crystal, space group, theory, remark, result
orthorhombic ZnGeN2(010)/cubic BaSnO3(100) heterointerface, -, ML-r2SCAN+rVV10 with HSE06 band edges, -, valence band offset (ZnGeN2 relative to BaSnO3) 1.21 eV
Ca4ZnPt2, I4/mmm, ML-PBEsol, -, formation enthalpy -0.60 eV atom⁻¹
Bi2Ge3Te6 (0001) surface, R-3m, ML-r2SCAN, -, ionization potential 5.06 eV
phosphorene monolayer/RuAl(110), -, ML-r2SCAN+rVV10 with HSE06 band edges, this method failed a lab check, Schottky barrier to the conduction band 0.43 eV